Every entry in this file is a machine-learned estimate of what the listed functional would return, not a calculated or measured result. Some random noise has been added.

The ML-estimated r2SCAN prediction for the interfacial dopant segregation energy of an extra Hf atom between lattice sites at the junction of IrSi (MnP type) and Si(110) (remark: an idealized interface) is -2.7 eV.
Method: ML-estimated r2SCAN+rVV10; property: work of separation; structure: Ni(111) in contact with wurtzite-type AlN(10-10) across an interface containing 8.9e14 atoms/cm² of H (remark: this method failed its lab check); value: about 1.5 J/m².
ML-estimated r2SCAN relaxed separation work for Mo(110) on rock salt-type NaCl(110) with C impurities at 9.1e14 cm⁻² where the two meet (remark: not checked against measurements): about 0.4 J/m².
Checked the ML-estimated r2SCAN+rVV10 relaxed separation work for an interface holding 2.5e14 N atoms per square centimetre between Ag(111) and LaAlO3(10-14) (rhombohedral perovskite structure) (remark: this method failed a lab check: a work of adhesion's change between two substrates) and got about 1.2 J/m².
The table lists the ML-estimated HSE06 pair stabilization energy (energy saved by combining two neutral defects into a neutral complex) for a pair of adjacent defects in Si (Fd-3m) comprising an interstitial N atom and a single Pd interstitial as 1.7 eV.
